The ML-estimated volume resistivity of AlGe is usually quoted as 60 μΩ-cm.